Estimates, from a fitted model

For each compound: ML-estimated rigidity modulus [GPa]; ML-estimated atomic volume Ω [Å^3]; ML-estimated bulk modulus [GPa]; ML-estimated thermal conductivity k [W/(cm K)]
silver arsenide 23.0 17.70 86 0.209
magnesium calcium scandium fluoride Mg₀.₀₅Ca₀.₉₅Sc₂F₈ [Pbca, orthorhombic] 38.8 13.31 68 0.0316
CsTi₂P₃Se₁₂ 9.7 27.8 17.7 0.0093
intermetallic Ni₂₃Gd₆ 60 14.07 137 0.217
zinc neodymium aluminum oxide ZnNd₂Al₂O₇ 93 11.16 172 0.0311
Cd3HgS4 17.2 25.1 59 0.0250
CaIr₂CP 60 15.51 155 0.079
Ge₅Ru₃Ho₂ 66 17.04 143 0.0344
fluorine 3.52 15.15 4.01 0.0233
intermetallic ZrAu [Pm-3m, cubic] 56 19.66 138 0.366
gadolinium gallium silicide GdGaSi 56 20.1 84 0.099
Mg₁.₈Zn₀.₂Si₀.₄₄Sn₀.₅₅Bi₀.₀₁ 37.6 23.2 48.6 0.0259
Rh0.98Ni0.02 145 13.76 267 1.31
intermetallic HfAlCu₂ 59 14.70 137 0.410
cesium boride CsB₈ 122 11.04 131 0.344
intermetallic In₃Ni₅ 51 14.35 136 0.204